{"compound": "cubic ordered Ga0.875In0.125As", "space_group": "F-43m", "system": "diffusion of interstitial In, ion charge: 3, path: the easiest", "method": "ML-HSE06 on a learned potential's paths", "migration barrier [eV]": 0.8}
{"compound": "amorphous Ge16As11Ga22S51", "method": "an ML model of a learned potential", "volumetric mass density [g/cm³]": 3.5}
{"compound": "amorphous Al2O3–ZrO2–SiO2 (66.7 mol% Al2O3, 18.3 mol% ZrO2, 15 mol% SiO2)", "method": "ML-r2SCAN+rVV10", "remark": "a learned potential made the glass", "E-modulus [GPa]": 148}
{"compound": "K3GdTe2O9", "space_group": "P63/mmc", "method": "ML-DFT (r2SCAN)", "ΔHf [eV atom⁻¹]": -1.9}